Learned estimates of DFT results for real and hypothetical materials.

We ran ML-r2SCAN on tetragonal Sr3LaYGe4Pd (P4mm) and found that its lowest plasmon frequency is 12.4 eV.
When a neutral Hf vacancy in Hf2GaP (P21/m) is calculated with ML-r2SCAN, the change in total supercell magnetisation on introducing a vacancy is 0.000 Bohr magnetons.
We ran ML-r2SCANh on monoclinic ScV2O6 (P2_1) and found that its magnetization is 0.124 T.
When orthorhombic Ni2PdC (Cmcm) is calculated with ML-r2SCAN, the bulk resistivity times mean free path along the axis where the product is largest is 16.2 ×10⁻¹⁶ Ω m².
We ran ML-r2SCAN+rVV10 shifted to the HSE06 gap on rhombohedral Ca5La2Po2BiP3 (R3m) and found that its refractive index at 589 nm (E ⊥ c) is 3.95.
When tetragonal PrSeCl (P4/nmm) is calculated with ML-r2SCAN+rVV10, the vibrational contribution to the free energy at 50 K is 26.6 meV per atom.
We ran ML-r2SCAN with spin–orbit coupling on monoclinic SOF2 (P2_1) and found that its valence-band spin-splitting coefficient α is 0.0644 eV Å.
We ran ML-r2SCAN+rVV10 on TlCuZnI4 (I222) and found that its mean sound speed is 1.28 km/s.
We ran ML-r2SCAN on BaTi(VO4)2 (C2/c) and found that its highest zone-centre LO frequency is 1008 cm^-1.
We ran ML-r2SCAN on trigonal Zr12Cu7SnO10 (P31m) and found that its spin-orbit-corrected formation energy per atom is -1.94 eV per atom.
When tetragonal ErSeF (P4/nmm) is calculated with ML-r2SCAN, the binding energy of the electron polaron is 49 meV.
When rhombohedral InTiGePSe6 (R3) is calculated with ML-r2SCAN+rVV10 and r2SCAN, the highest electromechanical coupling constant K² (thickness mode) is 3.32 %.
We ran ML-r2SCAN+U and HSE06 on Y3WO7 (C2221) and found that its reflectance in the transparent region below the gap is 0.120.
When CsTlCrO4 (P4/mmm) (at 300 K) is calculated with ML-r2SCAN, the median relaxation time of heat-carrying phonons is 1.87 ps.
When rhombohedral ZnNi2GaO6 (R3) is calculated with ML-r2SCAN, the α_el is 16.4 Å³ per formula unit.
We ran ML-r2SCAN+U and HSE06 on trigonal Ag2FeAlO4 (P-3m1) and found that its ionic contribution to the dielectric constant is 5.6.